Crystal & Symmetry & Case & Method & Remark & Result \\
\hline
BiNO4 & Pbcn & (110) surface & ML-r2SCAN+rVV10 & - & ionisation energy 7.52 eV \\
InIrS3 & #160 & - & ML-r²SCAN & - & r2SCAN high-frequency relative permittivity 9.9 \\
48.2La2O3–33.6Ga2O3–18.2BaO glass (mol%) & - & - & ML-r²SCAN & a learned potential made the glass & static relative permittivity 19.2 \\
Al3Hf on amorphous ZrO2 & - & - & ML-r²SCAN & a learned potential made the glass & unrelaxed W_sep 2.17 J m⁻² \\
junction between Si1−xGex (x = 0.65625) and Si1−xSnx (x = 0.0625), strained to Ge (001) & - & - & ML-HSE06 + SOC & this method failed a lab check & electron barrier from the first layer into the second layer -0.46 eV \\
BaSrCaWO6 & P222 & - & ML-HSE06 & - & predicted bandgap energy 4.50 eV \\
Al6RuO11 & #12 & - & ML-r²SCAN & - & E_form -2.90 eV/atom \\
Co3SBr7 & #156 & - & ML-r2SCAN+rVV10 & - & electron band mass 2.66 mₑ \\
D03 LaMg3 (111) & - & - & ML-r2SCAN+rVV10 & - & workfunction 3.23 eV \\
I-42d AgInSe2(101) on P-4m2 InGaSb2(112) [zincblende (110)], fit 2 & - & - & ML-r2SCAN+rVV10 with HSE06 band edges & - & hole barrier from the film into the substrate -0.88 eV \\
CaSnO3 (10-11) & #148 & from the bulk band edges & ML-HSE06 & - & ionisation energy 7.55 eV \\
BaBeTh2N4 & #63 & neutral N vacancy, N-rich limit & ML-r²SCAN & - & formation energy 3.20 eV \\
junction between SrSnO3 and LaxY1−xLuO3 (x = 0.5), strained to KNbO3 (001) & - & - & an ML model of a dielectric-dependent hybrid + SOC & this method failed a lab check & hole barrier from the first layer into the second layer -1.30 eV \\
RaSi2P2 & P42mc & - & ML-DD-r2SCANH with spin-orbit coupling & - & predicted bandgap energy 1.48 eV \\
ZnFe2GeN4 (010) & #7 & - & ML-r²SCAN & - & ionisation energy 4.83 eV \\
cubic KZnF3(110)/tetragonal CuGaSe2(101) heterostructure, coincidence cell 2 & - & - & ML-r2SCAN+rVV10 with HSE06 band edges & - & hole barrier from the film into the substrate -3.95 eV \\